# Neural-network predictions for materials that may not exist (not first-principles results)

[ML-r²SCAN+rVV10] Cs3NaS8U3 (No. 166): hole mass = 7.8 m_e
[ML-r²SCAN+rVV10] AgCaCl6Sc (No. 163): hole mass = 3.12 m_e
[ML-r2SCAN] BaGeO4Sr (No. 19): hole mass = 5.5 m_e
[ML-r²SCAN+U] Mn3CrO6 (R-3): hole mass = 3.21 m_e
[ML-r²SCAN+U] F13Fr3NiTeU (No. 12): hole mass = 35 m_e
[ML-r²SCAN+rVV10] Au4BrF10I (No. 189): hole mass = 4.1 m_e
[ML-r²SCAN+U] C2CoO4 (No. 139): hole mass = 6.0 m_e
[ML-r2SCAN] Na3TbGa3Ge3B3O18 (C2/c): hole mass = 13.8 m_e